Machine-learning estimates, not calculations

Crystal & Functional & Separation work [J m-2] \\
\hline
hexagonal Sr3GaN3(0001) on a cubic CeO2(111) substrate & ML-estimated r2SCAN+rVV10 & 1.11 \\